The numbers that follow are not calculations or measurements: all are machine-learned estimates of what the specified method would give. Some random noise has been added.

The short answer is that the estimated HSE06 binding energy (separated minus paired, all defects neutral) for the first-neighbour pair formed by a vacant C site and an extra W atom between lattice sites in 4H-SiC is 4.6 eV.
If estimated HSE06 is used for one Br atom in place of a host N atom and a single Cr interstitial on neighbouring sites in β-Si3N4, the resulting pair dissociation energy (energy needed to split the neutral pair into isolated neutral defects) is about -0.29 eV.
At the estimated HSE06 level, the pair binding energy for one Pd atom in place of a host W atom next to the Re-on-W substitution in bulk 2H-WS2 (remark: all defects neutral) is 0.8 eV.
Going by estimated HSE06, the neutral-state binding energy for a defect pair in BAs with an interstitial Pt atom next to Mo at an interstitial site should be 1.3 eV.
For zinc-blende BAs with a vacancy on the B sublattice sitting right next to a single F atom replacing As, we find the estimated HSE06 pair binding energy (energy of the isolated neutral defects minus that of the neutral pair) to be 2.50 eV.
System: interstitial Hf next to an extra Sc atom between lattice sites in MgO (remark: all defects neutral); functional: estimated HSE06; defect-defect binding energy: 3.5 eV.
Result for the 1NN complex of the Mg-on-Hf substitution with Co at an interstitial site in Hf0.5Zr0.5O2 in hafnia's polar orthorhombic form, with Hf and Zr in alternate (001) planes (remark: all defects neutral), estimated HSE06 level, pairwise binding energy: 5.9 eV.
Method: estimated HSE06; property: binding energy (energy released when two neutral defects form a neutral pair); structure: a single Ge atom replacing Mo with substitutional Sn on the Mo site as its nearest neighbour in monolayer MoS2; value: 1.0 eV.
Going by estimated HSE06, the defect-pair binding energy for ZrO2 containing Ni on the Zr sublattice and an interstitial B atom as nearest neighbours (remark: all defects neutral) should be 6.6 eV.
What does estimated HSE06 give for the binding energy (drop in energy from two distant neutral defects to one neutral pair) of the 1NN complex of an extra W atom between lattice sites with Ba substituting for Ga in β-Ga2O3? 4.22 eV.
If estimated HSE06 is used for Co on the Al sublattice immediately neighbouring the Sc_i defect in Al2O3 (C2/m), the resulting neutral binding energy (referenced to the two isolated neutral defects, positive if pairing is favoured) is 3.66 eV.
Property: neutral-pair binding energy (positive when the pair is more stable than its separate neutral parts); system: Sn substituting for Hf and a single Mn atom replacing Hf side by side in HfO2 (Pca21); estimated HSE06 value: 0.6 eV.
For Si occupying one O site adjacent to Cl occupying one O site in ZrO2 (P21/c), estimated HSE06 gives the association energy (energy released on pairing, with all species neutral) as 1.5 eV.
Question: For the nearest-neighbour pair of Ca at a site normally held by Al and the Cl_i defect in wurtzite AlN, what is the binding energy (neutral pair relative to its separate neutral parts, positive if bound) in estimated HSE06? Answer: 1.7 eV.
The pair binding energy obtained with estimated HSE06 for a defect pair in monolayer WS2 with N occupying one S site next to the Sc-on-W substitution (remark: all defects neutral) is 1.0 eV.
The estimated HSE06 data give the neutral complex binding energy for a single Pd interstitial directly beside an extra S atom between lattice sites in zinc-blende ZnTe as 1.92 eV.
Method: estimated HSE06; property: pair binding strength (energy by which the neutral pair lies below its separate neutral constituents); structure: a single H interstitial next to the V_Zn defect in ZnSe (F-43m); value: 3.61 eV.
Q: What is the estimated HSE06 pair stabilization energy (energy saved by combining two neutral defects into a neutral complex) for Mo substituting for In and a single Sb atom replacing P on neighbouring sites in InP (F-43m)? A: 0.2 eV.
